formula, method, remark, n-type barrier height [eV]
Y5Ge3 on Si(111), ML-r²SCAN with HSE06 band edges, this method failed a lab check, 0.3
V3Pd/H-terminated diamond(110) metal-semiconductor junction, ML-r²SCAN with HSE06 band edges, this method failed a lab check, 4.8
Sc2Pt on 6H-SiC(0001), ML-r²SCAN with HSE06 band edges, this method failed a lab check, 0.9
Be5Au on diamond(001), ML-r²SCAN with HSE06 band edges, this method failed a lab check, 4.5
TiSb2/Ge(110) metal-semiconductor junction, ML-r²SCAN with HSE06 band edges, this method failed a lab check, 0.6
TiSb2/Si(111) metal-semiconductor junction, ML-r²SCAN with HSE06 band edges, this method failed a lab check, 0.4
YGa2 on CdTe(001), ML-r²SCAN with HSE06 band edges, this method failed a lab check, 0.2
Rh2P on InAlP2(110), ML-r²SCAN with HSE06 band edges, this method failed a lab check, 1.0